ML estimates for real and hypothetical materials (not simulated directly)

monoclinic Bi3 Br4 Lu1 Se4 in C2/m (at 300 K) was studied in ML-r2SCAN meta-GGA, where its median free path (heat carriers) equals 16.1 nm.

Within ML-r2SCAN meta-GGA, orthorhombic La1 N4 Sr2 Ta1 in Pmn2_1 (at 300 K) is found to have a median free path (heat carriers) of 53 nm.

Within ML-r2SCAN meta-GGA, Sb3Te6AuC2 in P21/c (at 300 K) is found to have a median free path (heat carriers) of 14.4 nm.

trigonal La2 O2 Se1 in P-3m1 (at 300 K) was studied in ML-r2SCAN meta-GGA, where its median free path (heat carriers) equals 44 nm.

monoclinic Ga1 O5 Sr1 Ta1 in C2/c (at 300 K) was studied in ML-r2SCAN meta-GGA, where its median free path (heat carriers) equals 19.3 nm.

cubic Gd2 Mg1 O4 in Fd-3m (at 300 K) was studied in ML-r2SCAN meta-GGA, where its median free path (heat carriers) equals 129 nm.

tetragonal As1 O1 Sb1 Sr2 Zn2 in I4mm (at 300 K) was studied in ML-r2SCAN+rVV10, where its median free path (heat carriers) equals 22.1 nm.

Within ML-r2SCAN meta-GGA, monoclinic Ge3 S4 Sr1 in Pm (at 300 K) is found to have a median free path (heat carriers) of 10.9 nm.

Within ML-r2SCAN+rVV10, orthorhombic F1 H2 O2 Tm1 in Pnma (at 300 K) is found to have a median free path (heat carriers) of 24.1 nm.

Within ML-r2SCAN+rVV10, HgI2 in Cmc21 (at 300 K) is found to have a median free path (heat carriers) of 6.1 nm.

Within ML-r2SCAN+rVV10, hexagonal Cu1 La3 Se7 Si1 in P6_3 (at 300 K) is found to have a median free path (heat carriers) of 37 nm.

Within ML-r2SCAN+U, monoclinic Ba2 Ni1 O6 Te1 in P2_1/c (at 300 K) is found to have a median free path (heat carriers) of 13.6 nm.